{"compound": "orthorhombic Ba1 Cs24 K7", "space_group": "Cmc21, #36", "method": "ML-r²SCAN", "predicted band gap [eV]": 0.0}
{"compound": "ZrOs/H-terminated diamond(110) contact", "method": "ML-r²SCAN", "interface energy [J/m²]": 1.3}